amorphous Ga53Si27Zr20 oxide by ML-DFT-r2SCAN (remark: a learned potential made the glass) → static relative permittivity 10.5
AgInSb [P4/nmm, No. 129] by ML-HSE06 with spin-orbit coupling → estimated band gap 0.00 eV
PdHfTe2 [Pmna], (101) surface by ML-r²SCAN+rVV10 → workfunction 4.77 eV
YPtGa [P63/mmc] by ML-DFT-r2SCAN → plasma frequency 5.39 eV
melt-quenched amorphous Zr₀.₆₃Si₀.₃₇Ox by ML-DFT-r2SCAN (remark: a learned potential made the glass) → static relative permittivity 14.0
junction between InP and MgSSe (Se fraction 0.5625), coherently strained to (001)-oriented InP by ML-HSE06 + spin-orbit coupling (remark: this method failed a lab check) → valence band step from MgS₀.₄₃₇₅Se₀.₅₆₂₅ to InP 1.46 eV
monolayer BiOBr on VTe2 by ML-r²SCAN+rVV10 with HSE06 band edges (remark: this method failed a lab check) → Schottky barrier Φn -0.01 eV
K₂Sr₂Te₃ [R3̄m, No. 166], neutral K-site vacancy (VK), potassium chemical potential at its upper limit by ML-DFT-r2SCAN → E_f 2.76 eV
Ti-ended Ti₂SC (0001)–Pt (111) interface by ML-r²SCAN+rVV10 (remark: this method failed a lab check) → separation work 5.92 J/m2
Sb₅Pd₉Ge₇ [P6̄, No. 174] by ML-DFT-r2SCAN → plasma frequency 3.52 eV
GeIr2S4 [Fd-3m] by ML-DFT-r2SCAN → electrical resistivity at 300 K 100 μΩ cm
PdTa₂O₆ [P4₂/mnm, No. 136], 300 K by ML-DFT-r2SCAN → lattice thermal conductivity without isotope scattering 6.9 W m⁻¹ K⁻¹